| Formula | Method | Remark | Work of separation [J/m^2] |
|---|---|---|---|
| bilayer ThS3 | ML-r²SCAN+rVV10 | this method failed a lab check | 0.279 |
| bilayer Bi2Se3 | ML-r²SCAN+rVV10 | this method failed a lab check | 0.287 |
| bilayer Nb2NiS6 | ML-r²SCAN+rVV10 | this method failed a lab check | 0.340 |
| 2L-Bi (group 64) | ML-r²SCAN+rVV10 | this method failed a lab check | 0.374 |